Estimates for ideal, clean interfaces

* P4/mmm TiAlN<sub>2</sub>(110) [rock salt (100)] covered by I4<sub>1</sub>md NbP(001): estimated r²SCAN+rVV10 work of separation 2.55 J/m²
* Pnma PtSi(011) covered by P6<sub>3</sub>/mmc Co(10-11): estimated r²SCAN+rVV10 work of separation 3.34 J/m²
* P6<sub>3</sub>/mmc Zr<sub>2</sub>InN(0001) covered by Pm-3m YPt<sub>3</sub>(111): estimated r²SCAN+rVV10 work of separation 4.33 J/m²
* P2<sub>1</sub>/c Pd<sub>7</sub>Se<sub>2</sub>(001) covered by Cmcm YSi(111): estimated r²SCAN+rVV10 work of separation 2.93 J/m²
* Pm-3n Mo<sub>3</sub>Ge(100) covered by Pnma NiSi(001): estimated r²SCAN+rVV10 work of separation 4.46 J/m²
* Fm-3m InTe(110) covered by P6<sub>3</sub>/m Nb<sub>3</sub>Te<sub>4</sub>(10-10): estimated r²SCAN+rVV10 work of separation 1.03 J/m²
* Pm-3m TbMg(110) covered by Fd-3m TiW(111) [bcc (111)]: estimated r²SCAN+rVV10 work of separation 2.99 J/m²
* Fm-3m LaS(100) on Imm2 SrSi6N8(100): estimated r²SCAN+rVV10 (remark: this method failed a lab check: work of separation) work of separation 1.79 J/m²